ML-r2SCAN meta-GGA gives Al1 V6 Y1 (Amm2, #38) a bulk modulus of 95 GPa. ML-r2SCAN meta-GGA gives Co21Fe59Ga20 metallic glass (remark: a learned potential made the glass) a density of 7.94 g/cm³. ML-r²SCAN+rVV10 gives Nb1 O3 Tl2 (Pma2, #28) an estimated band gap of 0.00 eV. ML-r²SCAN+rVV10 predicts that a Sb (0001) contact to 1L-WSi2N4 has a unrelaxed work of separation of 0.25 J/m². ML-r²SCAN+rVV10 gives the Cr1 S3 Sm1 (001) surface (Pnma, #62) a surface energy of 1.07 J/m². ML-r2SCAN meta-GGA gives the interchange of one Pt atom and one As atom in As1 Pt1 (P6_3/mmc, #194) (charge: 0) an energy to exchange two nearby atoms of 2.22 eV. ML-r2SCAN meta-GGA predicts that a-SiAlOxNy (Si:Al = 67:33, O:N = 62:38) (remark: a learned potential made the glass) has a formation energy of -2.18 eV/atom. ML-r2SCAN meta-GGA gives Ga1 K2 Na1 O3 (Cmme, #67) a static dielectric constant of 9.2. ML-GGA-PBEsol predicts that Co4Pd (I4/m) has a resistivity at 300 K of 2.87 μΩ cm. ML-r2SCAN meta-GGA gives a-SiMgLaOxNy (Si:Mg:La = 88:8:4, O:N = 74:26) (remark: a learned potential made the glass) a formation energy of -2.38 eV/atom. ML-r²SCAN and HSE06 predicts that La4Mn2CuPdO12 (P21) has an electronic permittivity of 6.31. ML-r2SCAN meta-GGA predicts that 4H-SiC (000-1) contacted by FeCo2Si has an interface energy of 3.01 J/m².